{"compound": "Mg2TlGeCl7", "space_group": "Cm", "method": "ML-r2SCAN+rVV10", "electron band mass [mₑ]": 0.96}
{"compound": "Na2Sr2PmHg2Po", "space_group": "R3", "method": "ML-DFT-r2SCAN", "plasma energy [eV]": 2.44}
{"compound": "cadmium selenide CdSe", "space_group": "F-43m", "method": "ML-r2SCAN+rVV10", "average linear thermal expansion coefficient at 300 K [ppm/°C]": 3.4}
{"compound": "monolayer MoS2 on NbN(100)", "method": "ML-r2SCAN+rVV10", "unrelaxed work of separation W_sep [J/m²]": 1.23}
{"compound": "film of Ibam SiS2(010) on F-43m AlSb(110)", "method": "ML-r2SCAN+rVV10", "remark": "this method failed a lab check", "separation work [J/m²]": 0.13}
{"compound": "P-6m2 MoC(10-10) on Cmcm Hf3AlN(010)", "method": "ML-r2SCAN+rVV10", "remark": "this method failed a lab check", "separation work [J/m²]": 5.69}
{"compound": "strontium gadolinium oxide SrGdO2", "space_group": "R-3m", "method": "ML-DFT-PBEsol", "electrical resistivity at 300 K [micro-ohm cm]": 24.3}
{"compound": "Na2Y2Hg3 intermetallic", "space_group": "R-3m", "system": "(01-12) surface plane", "method": "ML-DFT-r2SCAN", "work function [eV]": 2.78}
{"compound": "ZrGe2O6", "space_group": "P-31m", "system": "300 K", "method": "ML-DFT-r2SCAN", "lattice thermal conductivity without isotope scattering [W/mK]": 17.6}
{"compound": "lanthanum zirconium fluoride LaZrF7", "space_group": "P2_1", "method": "ML-DFT-r2SCAN", "optical permittivity ε_opt": 2.21}
{"compound": "yttrium tungsten nitride YWN3", "space_group": "Pna2_1", "system": "(100) surface plane", "method": "ML-DFT-r2SCAN", "IP [eV]": 5.59}
{"compound": "NaCl(001)–CuAu(101) interface", "method": "ML-r2SCAN+rVV10 with HSE06 band edges", "n-SBH [eV]": 3.24}
{"compound": "BaTb2Se4", "space_group": "Pnma", "system": "(001) surface", "method": "ML-DFT-r2SCAN", "surface formation energy [J/m²]": 0.59}
{"compound": "F-43m CdTe(110) grown on Cmc2_1 Sr2Nb2O7(010)", "method": "ML-r2SCAN+rVV10 with HSE06 band edges", "valence-band offset (film minus the substrate) [eV]": 2.54}
{"compound": "C12H8O14Sr2", "space_group": "P-1", "method": "ML-r2SCAN+rVV10", "electron band mass [mₑ]": 5.8}
{"compound": "KLa2CuS4", "space_group": "I23", "method": "ML-r2SCAN+rVV10", "hole effective mass [mₑ]": 2.35}
{"compound": "potassium tantalum tungsten oxide KTaWO6", "space_group": "Ima2", "method": "ML-DFT-r2SCAN", "optical permittivity ε_opt": 4.27}
{"compound": "Ge(001)–Ni2In3 interface", "method": "ML-r2SCAN with HSE06 band edges", "remark": "this method failed a lab check", "n-SBH [eV]": 0.61}
{"compound": "Hf6Zr9Mn15O5", "space_group": "Fd-3m", "method": "ML-DFT-PBEsol", "modulus of rigidity [GPa]": 95}
{"compound": "MgCdZn2As4", "space_group": "P21", "method": "ML-r2SCANh", "formation energy per atom [eV per atom]": -0.30}
{"compound": "K7Na2LiTe", "space_group": "P-6m2", "system": "(21-31) surface", "method": "an ML model of the study of adsorption in HSE06 (starting from r2SCAN's structures)", "E_ads of CO (HSE06) [eV]": -0.29}
{"compound": "Fd-3m Y2Ti2O7(100) grown on Pm-3m CsPbBr3(100)", "method": "ML-r2SCAN+rVV10 with HSE06 band edges", "valence-band offset (film minus the substrate) [eV]": -2.56}
{"compound": "amorphous Ti0.9Al0.1O1.95 on GaN", "method": "ML-r2SCAN with hybrid band edges", "remark": "a learned potential made the glass; this method failed a lab check", "conduction band discontinuity (insulator relative to the semiconductor) [eV]": 0.69}
{"compound": "Zr2TaGe2", "space_group": "P4/mbm", "system": "(110) surface", "method": "ML-DFT-r2SCAN", "ΔE_OH* (r2SCAN) [eV]": -2.54}
{"compound": "a-Si6As3Se91", "method": "ML-r2SCAN with HSE06's shift", "remark": "a learned potential made the glass; this method failed a lab check", "predicted Tauc-plot optical bandgap [eV]": 1.53}
{"compound": "Ba4Mn2O7", "space_group": "Cmce", "system": "neutral Ba vacancy, Ba-rich", "method": "ML-DFT-r2SCAN", "defect formation energy [eV]": 6.22}
{"compound": "silver manganese telluride AgMnTe2", "space_group": "I-42d", "system": "(110) surface plane", "method": "ML-DFT-r2SCAN", "work function [eV]": 5.46}
{"compound": "P42/mnm ZnF2(100) on R-3m GeSb2Te4(0001)", "method": "ML-r2SCAN+rVV10 with HSE06 band edges", "valence-band offset (film minus the substrate) [eV]": -5.30}
{"compound": "InP0.875As0.125/AlSb0.875As0.125 interface (substrate: AlSb(110))", "method": "ML-HSE06 with spin–orbit coupling", "remark": "this method failed a lab check", "valence-band offset (first layer minus the second layer) [eV]": -0.32}
{"compound": "cesium sodium chromium hydride Cs2NaCrH6", "space_group": "P-3m1", "method": "ML-DFT-HSE06", "predicted energy band gap [eV]": 4.65}
{"compound": "C30H24Cl2N8O2", "space_group": "P-1", "method": "ML-DFT-r2SCAN", "static dielectric constant ε_0": 4.13}
{"compound": "GaAs/Si on GaAs(110)", "method": "ML-HSE06 with spin–orbit coupling", "remark": "this method failed a lab check", "valence-band offset (first layer minus the second layer) [eV]": 0.08}